Learned estimates of DFT results for possibly hypothetical materials.

Task: estimate the ML-r2SCAN+rVV10 result for the ZnGa2S4(100) (I-4)/BaI2(100) (Pnma) interface (remark: this method failed a lab check).
Answer: ideal work of separation (W_sep) 0.46 J/m2

Q: What does ML-r2SCAN+rVV10 give for I41/amd ThSiO4(100) on P-3m1 Mg3Nb6O11(0001) (remark: this method failed a lab check)?
A: The ideal work of separation (W_sep) is 1.32 J/m2.

Task: estimate the ML-r2SCAN+rVV10 result for the Ca(100) (Fm-3m)/Ba2SnO4(001) (I4/mmm) interface (remark: this method failed a lab check).
Answer: ideal work of separation (W_sep) 0.91 J/m2

Task: estimate the ML-r2SCAN+rVV10 result for the HfN(100) (Fm-3m)/Ba2Bi2O5(011) (P2_1/c) interface (remark: this method failed a lab check).
Answer: ideal work of separation (W_sep) 1.52 J/m2

Q: What does ML-r2SCAN+rVV10 give for the ErMg(100) (Pm-3m)/Th2N2Te(103) (I4/mmm) interface (remark: this method failed a lab check)?
A: The ideal work of separation (W_sep) is 1.65 J/m2.

Task: estimate the ML-r2SCAN+rVV10 result for Fd-3m Y2Ti2O7(100) on I-42d CaGeN2(001) (remark: this method failed a lab check).
Answer: ideal work of separation (W_sep) 2.18 J/m2

Q: What does ML-r2SCAN+rVV10 give for the CaTiO3(001) (Pnma)/MgAg(100) (Pm-3m) interface (remark: this method failed a lab check)?
A: The ideal work of separation (W_sep) is 1.48 J/m2.

Task: estimate the ML-r2SCAN+rVV10 result for the Nb(110) (Im-3m)/Cu2CdGeTe4(001) (I-42m) interface (remark: this method failed a lab check).
Answer: ideal work of separation (W_sep) 2.44 J/m2

Q: What does ML-r2SCAN+rVV10 give for the Ba3As2O8(01-12) (R-3m)/CaMoO4(001) (I4_1/a) interface (remark: this method failed a lab check)?
A: The ideal work of separation (W_sep) is 0.82 J/m2.

Q: What does ML-r2SCAN+rVV10 give for the OsSi(100) (P2_13)/LuNbO4(010) (C2/c) interface (remark: this method failed a lab check)?
A: The ideal work of separation (W_sep) is 1.17 J/m2.

Q: What does ML-r2SCAN+rVV10 give for the Al(111) (Fm-3m)/Mo(110) (Im-3m) interface, coincidence cell 3 (remark: this method failed a lab check)?
A: The ideal work of separation (W_sep) is 4.11 J/m2.

Task: estimate the ML-r2SCAN+rVV10 result for the ZnSnAs2(110) (I-42d)/LaLuO3(100) (Pnma) interface (remark: this method failed a lab check).
Answer: ideal work of separation (W_sep) 1.29 J/m2